Estimates for ideal, clean interfaces

With ML-predicted r2SCAN+rVV10, we obtain for La(111) on ZrN(110) (rock salt structure) (remark: this method has passed no lab check, and failed one on pairs that react) a work of separation of 2.94 J/m². With ML-predicted r2SCAN+rVV10, we obtain for AlAs(100) (F-43m) covered by Ti2O(01-11) (P-3m1) (remark: this method failed a lab check: work of separation) a work of separation of 2.18 J/m².